# Neural-network predictions for materials that may not exist (not first-principles results)

With ML-r2SCAN+rVV10, we obtain for Pnma ScAlO3(001) on C2/m Sc2Si2O7(010) (remark: this method failed a lab check) a work of separation of 1.66 J/m².
Calculations on Re(10-10) (P6₃/mmc)/AgScO₂(01-12) (R-3m), fit 2 with ML-r2SCAN+rVV10 (remark: this method failed a lab check) yield a work of separation of 2.18 J/m².